Machine-learning estimates, not calculations

SiC (P63mc), S_Si + V_Si complex, q = -1, 4H by ML-r2SCAN → migration enthalpy 4.41 eV
BeO (P63mc), P interstitial with charge +1, wurtzite by estimated HSE06 → migration barrier 1.67 eV